a-Al$_{26}$B$_6$C$_{12}$H$_{56}$ (at.%, mass density 2.086 g cm⁻³) by ML-r2SCAN+rVV10 (remark: a learned potential made the glass) → Young's modulus 117 GPa